Properties predicted by machine learning for materials that may not exist.

bilayer Al2TlS3 / ML-r2SCAN+rVV10 (remark: this method failed a lab check) / work of separation W<sub>sep</sub>: 0.27 J/m^2
amorphous Ga46Zn30In12Ge12 oxide / ML-r2SCAN+rVV10 (remark: a learned potential made the glass) / density: 5.4 g cm⁻³